Estimated by a model fitted to DFT

At the ML-predicted HSE06 level, antimony at a silicon site paired with zirconium replacing a silicon atom in diamond cubic Si (Fd-3m) shows a binding energy (Fermi level at the valence band's top) of 0.12 eV.

According to estimated HSE06, a nearest-neighbor pair of Zn at a Zr site and F at an O site in Hf0.5Zr0.5O2 in hafnia's polar orthorhombic form, with Hf and Zr in alternate (001) planes has a pair binding energy (F_O(+1) + Zn_Zr(0) → F_O–Zn_Zr(+1)) of 0.52 eV.

According to ML-HSE06, Ag occupying one Ge site directly beside C substituting for Ge in germanium has a complex binding energy for total charge -1 of 0.66 eV.

At the estimated r2SCAN level, As atom at an interstitial site in charge state +1 in θ-Al2O3 shows an activation energy for migration of 0.54 eV.

At the ML-predicted HSE06 level, a N_i interstitial beside Be at a Si site in 4H-SiC (P63mc) shows a binding energy with pair and constituents neutral of 3.46 eV.

At the ML-estimated HSE06 level, La on Ti's site next to interstitial C in rutile TiO2 shows a binding energy (positive if they attract) (between neutral defects) of 2.51 eV.

According to ML-predicted HSE06, the Ag_Zn-Ta_Zn complex in wurtzite ZnO has a defect-pair binding energy for Ag_Zn(-1) + Ta_Zn(+3) → Ag_Zn–Ta_Zn(+2) of 1.5 eV.

According to ML-HSE06, a defect pair of a Zr-on-Ga substitution and an interstitial vanadium atom in alpha-GaN has a binding energy (positive if they attract) (Zr_Ga(+1) + vanadium_i(+3) → Zr_Ga–vanadium_i(+4)) of -1.25 eV.

At the estimated HSE06 level, the V_Mg defect and the In-on-Mg substitution on neighbouring sites in rock-salt MgO shows an association energy for In_Mg(+1) + v_Mg(-1) → In_Mg–v_Mg(0) of 0.59 eV.

At the surrogate HSE06 level, substitutional As on the O sublattice paired with a Cl atom occupying an O site in cubic Sc2O3 (remark: shallow levels aren't counted) shows a transition level above valence band (+3/+2) of 1.9 eV.

According to surrogate HSE06, a complex of a H atom occupying a C site and Sb in place of one C atom in diamond (C) has a binding energy at E_F = the conduction band's bottom of 5.23 eV.

According to ML-estimated HSE06, Hf on In's site next to Mn on In's site in InGaZnO4 (P2/m) (an ordered alloy) has a defect-pair binding energy for Hf_In(+1) + Mn_In(0) → Hf_In–Mn_In(+1) of 0.14 eV.

At the surrogate HSE06 level, La at a site normally held by Zr adjacent to S at a site normally held by O in monoclinic ZrO2 shows a binding energy of the +3 complex of 1.25 eV.

According to ML-estimated HSE06, Ca on In's site next to Li on In's site in bixbyite In2O3 (remark: shallow levels aren't counted) has a location of ε(-1/-2) above the valence band edge of 1.67 eV.

At the estimated HSE06 level, Ag on the W sublattice adjacent to Te at a site normally held by Se in bulk 2H-WSe2 shows a binding energy (positive if they attract) (Fermi level at the valence band's top) of 0.23 eV.

According to estimated HSE06, In on Al's site next to La on Al's site in wurtzite AlN (remark: shallow levels aren't counted) has a transition level above valence band (+2/+1) of 0.05 eV.